Estimates from a network trained on simulations for real and hypothetical materials (not simulated directly)

Formula  Space group  Theory  Conduction-band effective mass [m₀]
C₁₆H₁₁F₃Se₂O₃  P1̄  ML-r2SCAN+rVV10  6
RbSnO3(IO3)  P21/c  ML-DFT (r2SCAN)  0.6
PbP₂O₆  P2₁/c  ML-DFT (r2SCAN)  1.1
MgCdAgBS₄  P6₃/mmc  ML-DFT (r2SCAN)  0.3
C₈H₁₃F₂N₃O₃S  P2₁  ML-r2SCAN+rVV10  8
SrZnCoF6  P-31c  ML-r2SCAN+U  21
Rb5SiSb3  Pnma  ML-r2SCAN+rVV10  1.6
Mn₃(Hf₂S₇)₂  P1  ML-r2SCAN+U  2.0
Na₂Gd₂InAg₃Br₁₂  C2  ML-r2SCAN+rVV10  16
Sr₂ScAlS₅  Cmc2₁  ML-DFT (r2SCAN)  0.7
caesium zirconium phosphate  R3̄c  ML-r2SCAN, without spin-orbit coupling, over all directions  7
ScInGeBr₆  P312  ML-r2SCAN+rVV10  6
Ag₂Nb₄O₇(CO₃)₄  P1̄  ML-DFT (r2SCAN)  3
lithium cobalt arsenate  Pnma  ML-r2SCAN+U  0.5
CsTi₂Cl₆  C2/m  ML-r2SCAN+U+rVV10  8
Na₄Li₆Sc₅Cu₅N₁₀  C2  ML-DFT (r2SCAN)  0.7